Surrogate-model predictions

1. ThTe(100)/V<sub>3</sub>Sn(100) interface: ML-predicted r2SCAN+rVV10 work of separation per unit area 3.31 J m-2
2. Cd(0001) on Si3N4(10−10) (α-silicon nitride structure): ML-predicted r2SCAN+rVV10 (remark: this method failed its lab check) interface separation energy 1.13 J m-2
3. P4/nmm LaCuOSe(101) on R-3 Y6WO12(11-20): ML-predicted r2SCAN+rVV10 work of separation per unit area 1.03 J m-2
4. Sr<sub>2</sub>Nb<sub>5</sub>O<sub>9</sub>(001)/TiO<sub>2</sub>(100) [P4<sub>2</sub>/mnm] interface: ML-predicted r2SCAN+rVV10 (remark: this method failed a lab check: work of separation) work of separation per unit area 1.68 J m-2
5. F-43m CdTe(110) on F-43m InP(110): ML-predicted r2SCAN+rVV10 work of separation per unit area 0.54 J m-2
6. CrO<sub>2</sub>(110)/Ti<sub>2</sub>O(10-10) interface: ML-predicted r2SCAN+rVV10 work of separation per unit area 5.29 J m-2
7. YTaO<sub>4</sub>(010)/GdNbO<sub>4</sub>(010) interface: ML-predicted r2SCAN+rVV10 work of separation per unit area 2.09 J m-2
8. Gd<sub>2</sub>BiO<sub>2</sub>(001)/TiAlN<sub>2</sub>(001) [rock salt (100)] interface: ML-predicted r2SCAN+rVV10 work of separation per unit area 1.89 J m-2
9. β-MoTe<sub>2</sub>(001)/TaS<sub>2</sub>(0001) interface: ML-predicted r2SCAN+rVV10 work of separation per unit area 0.35 J m-2
10. P6/mmm NbAu2(11-20) on Pm-3m BaNbO3(100): ML-predicted r2SCAN+rVV10 work of separation per unit area 2.13 J m-2
11. TiAl<sub>3</sub>(112)/NdPt<sub>2</sub>(110) interface: ML-predicted r2SCAN+rVV10 work of separation per unit area 3.41 J m-2
12. BaAg<sub>5</sub>(11-21)/BiO<sub>2</sub>(100) interface: ML-predicted r2SCAN+rVV10 (remark: this method failed a lab check: work of separation) work of separation per unit area 1.69 J m-2
13. Tm<sub>2</sub>O<sub>2</sub>S(01-11)/Ca<sub>2</sub>Ta<sub>2</sub>O<sub>7</sub>(100) interface: ML-predicted r2SCAN+rVV10 work of separation per unit area 1.12 J m-2
14. TmMg(110)/V(110) interface: ML-predicted r2SCAN+rVV10 work of separation per unit area 3.17 J m-2
15. ScS(100)/AlSb(110) interface: ML-predicted r2SCAN+rVV10 (remark: this method failed a lab check: work of separation) work of separation per unit area 0.57 J m-2
16. CoF<sub>2</sub>(100)/CaP(10-10) interface: ML-predicted r2SCAN+rVV10 work of separation per unit area 1.98 J m-2
17. CoSn(10-10)/MgTiO<sub>3</sub>(01-12) interface: ML-predicted r2SCAN+rVV10 (remark: this method failed a lab check: work of separation) work of separation per unit area 1.36 J m-2
18. Cu<sub>2</sub>CdSnS<sub>4</sub>(001)/ferroelectric orthorhombic HfO<sub>2</sub>(100) interface: ML-predicted r2SCAN+rVV10 work of separation per unit area 0.45 J m-2
19. Nb<sub>3</sub>Se<sub>4</sub>(10-10)/FeCo(110) interface: ML-predicted r2SCAN+rVV10 work of separation per unit area 1.96 J m-2
20. V<sub>3</sub>Sn(100)/monoclinic BiVO<sub>4</sub>(010) interface: ML-predicted r2SCAN+rVV10 (remark: this method failed a lab check: work of separation) work of separation per unit area 2.72 J m-2
21. TaRu(101)/t-ZrO<sub>2</sub>(101) interface: ML-predicted r2SCAN+rVV10 (remark: this method failed a lab check: work of separation) work of separation per unit area 2.43 J m-2
22. Ti(0001) on TiAl-ended Ti3AlC(001) (antiperovskite structure): ML-predicted r2SCAN+rVV10 (remark: this method has passed no lab check, and failed one on pairs that react) interface separation energy 3.58 J m-2
23. LaRu<sub>2</sub>(111)/Cr(100) interface: ML-predicted r2SCAN+rVV10 work of separation per unit area 2.69 J m-2
24. HfSiO<sub>4</sub>(100)/CuRhO<sub>2</sub>(10-14) interface: ML-predicted r2SCAN+rVV10 work of separation per unit area 1.04 J m-2
25. Ta<sub>5</sub>Ge<sub>3</sub>(110)/Co<sub>2</sub>Si(001) interface: ML-predicted r2SCAN+rVV10 work of separation per unit area 4.46 J m-2
26. TaS<sub>2</sub>(0001)/RbCl(100) interface: ML-predicted r2SCAN+rVV10 (remark: this method failed a lab check: work of separation) work of separation per unit area 0.25 J m-2
27. YPd<sub>3</sub>(100)/Al(100) interface: ML-predicted r2SCAN+rVV10 work of separation per unit area 4.9 J m-2
28. Pm-3m NdHg(111) on Fm-3m LaSb(100): ML-predicted r2SCAN+rVV10 work of separation per unit area 1.28 J m-2
29. Ba<sub>2</sub>ZnN<sub>2</sub>(001)/AlP(110) interface: ML-predicted r2SCAN+rVV10 work of separation per unit area 0.86 J m-2
30. Y<sub>2</sub>BiO<sub>2</sub>(001)/RbN<sub>3</sub>(001) interface: ML-predicted r2SCAN+rVV10 (remark: this method failed a lab check: work of separation) work of separation per unit area 0.85 J m-2
31. R-3m MgAl2Se4(0001) on R-3 SbI3(0001): ML-predicted r2SCAN+rVV10 work of separation per unit area 0.2 J m-2
32. YbHg(110)/Cu<sub>2</sub>ZnSnS<sub>4</sub>(100) interface: ML-predicted r2SCAN+rVV10 (remark: this method failed a lab check: work of separation) work of separation per unit area 1.98 J m-2